Surrogate-model predictions

{"formula": "Pm-3m Ti3AlN(100) on Fm-3m YSe(100)", "xc": "estimated r2SCAN+rVV10", "interfacial work of separation [J/m²]": 1.9}
{"formula": "IrGe(011) (Pnma) with a PdCoO₂(011̄5) (R3̄m) overlayer", "xc": "estimated r2SCAN+rVV10", "interfacial work of separation [J/m²]": 2.4}
{"formula": "sodium chloride (100) (Fm3̄m) with an alumina(100) (C2/m) overlayer", "xc": "estimated r2SCAN+rVV10", "interfacial work of separation [J/m²]": 0.3}
{"formula": "gallium(111) (Cmce) with an YGe(010) (Cmcm) overlayer", "xc": "estimated r2SCAN+rVV10", "interfacial work of separation [J/m²]": 2}
{"formula": "I4/mmm WSi2(001) on P4/mmm SrNb4O6(001)", "xc": "estimated r2SCAN+rVV10", "interfacial work of separation [J/m²]": 1.3}
{"formula": "I4/mcm Ta2Ni(101) on Im-3m V(100)", "xc": "estimated r2SCAN+rVV10", "interfacial work of separation [J/m²]": 4.9}
{"formula": "indium bismuthide (001) (P4/nmm) with an AuSn(101̄1) (P6₃/mmc) overlayer", "xc": "estimated r2SCAN+rVV10", "interfacial work of separation [J/m²]": 0.8}
{"formula": "tungsten carbide (101̄0) (P6̄m2) with a PaIr₃(110) (Pm3̄m) overlayer", "xc": "estimated r2SCAN+rVV10", "interfacial work of separation [J/m²]": 4.9}